Estimated by a model fitted to DFT

According to ML-r2SCAN+rVV10, P-31m Ta2N(0001) on R-3m RbPrSe2(10-14) (remark: this method failed a lab check: work of separation) has an ideal work of separation of 1.55 J m⁻².